Approximate values from a learned model (not calculations).

ReZnCl6 (space group P42/nmc); ML-r2SCAN with spin–orbit coupling; bandgap (r2SCAN, SOC included) 1.69 eV